Values estimated by a neural network for materials that may not exist (not simulated directly):

## In0.6875Ga0.3125As0.8125Sb0.1875/Ga0.25Al0.75Sb heterojunction on a (001) In0.875Al0.125As substrate
ML-HSE06 + SOC results
remark: this method failed a lab check
conduction band offset ΔE_c (positive if lower in In0.6875Ga0.3125As0.8125Sb0.1875): 1.2 eV

## CsRbCdSnTe4 [Fdd2]
ML-r²SCAN+rVV10 results
G: 7 GPa

## Pt(111)/NaTaO3(010)
ML-r²SCAN+rVV10 with HSE06 band edges results
n-SBH: 1.3 eV

## amorphous SiO2/HfO2 stack with an oxide layer whose cations are 75% molybdenum and 25% tin
ML-r2SCAN meta-GGA results
remark: a learned potential made the glass; this method failed a lab check; the HfO2 is largely crystalline
shift in threshold voltage: -0.23 V

## rhombohedral Ti3Zn4Cu2Rh6 [R-3]
ML-r2SCAN meta-GGA results
estimated E_g: 0.0 eV

## HfO2-ZrO2-GeO2 glass (molar ratio 67:20:13)
ML-r²SCAN with HSE06's shift results
remark: a learned potential made the glass; this method failed a lab check
estimated E_g (Tauc): 5.3 eV

## monoclinic SiO2 [P2_1/c], (10-1) face, from the bulk band edges
ML-HSE06 hybrid DFT results
IP: 10.2 eV

## P-4m2 AlInAs2(100) [zincblende (110)] on Pnma GeSe(100)
ML-r²SCAN+rVV10 with HSE06 band edges results
valence band offset ΔE_v (positive if lower in GeSe): -0.1 eV

## NbB on a GaN(0001) substrate
ML-r²SCAN with HSE06 band edges results
remark: this method failed a lab check
n-SBH: 1.0 eV

## Al0.75Ga0.25As0.25Sb0.75/InP0.875As0.125 heterojunction on a (001) GaAs substrate
ML-HSE06 + SOC results
remark: this method failed a lab check
conduction band offset ΔE_c (positive if lower in Al0.75Ga0.25As0.25Sb0.75): -0.3 eV

## Ho on an AlN(000-1) substrate
ML-r2SCAN meta-GGA results
γ_int: 0.2 J/m2

## Tl2GeBr4 [C2/m]
ML-HSE06 hybrid DFT results
estimated E_g: 2.2 eV

## tetragonal Zn6Ni4Mo5O25 [I-4]
ML-r2SCAN meta-GGA results
static dielectric constant ε_0: 11

## La3P2Te [P-3m1]
ML-r²SCAN+rVV10 results
B_0: 71 GPa

## CdFeSe2 [I-42d]
ML-r2SCAN meta-GGA results
ε_elec from r2SCAN: 7.7

## tetragonal K3BeF5 [I4/mcm]
ML-r2SCAN meta-GGA results
hole effective mass: 7 m_e